ML-r²SCAN gives Ag2ZnGeS4 in I-4, no. 82 an ion-clamped dielectric constant (r²SCAN) of 6.45.
ML-r²SCAN predicts that Lu6IrO12 in R-3 has a high-frequency dielectric constant ε∞ of 5.64.